Ce1 Se3 Tl3 in P21/m, T = 300 K
functional: ML-r²SCAN+rVV10
lattice thermal conductivity in 100 nm grains: 0.46 W/(m K)

Ba2Ca3Ga5F25 in P-1
functional: ML-r2SCAN meta-GGA
hole density of states mass: 18.7 m_e

Ir1 Mg2 Sr1 in Cmcm
functional: ML-r2SCAN meta-GGA
reflectance (650 nm): 57.5 %

Yb8CoAgTe2Au3 in P1
functional: ML-r2SCAN meta-GGA
Young's modulus: 62 GPa